Estimated by a model fitted to DFT

Within ML-estimated r2SCAN+rVV10, LiPb (11-20) on Pd (100) is found to have a work of separation per unit area of 2.92 J m-2.
Within ML-estimated r2SCAN+rVV10, LiPb (01-12) on Os (10-11) is found to have a work of separation per unit area of 2.82 J m-2.
Within ML-estimated r2SCAN+rVV10, TaNi3 (010) on Ta (110) is found to have a work of separation per unit area of 5.38 J m-2.
FeNi (001) on RbF (100) was studied in ML-estimated r2SCAN+rVV10 (remark: this method failed a lab check: work of separation), where its work of separation per unit area equals 0.44 J m-2.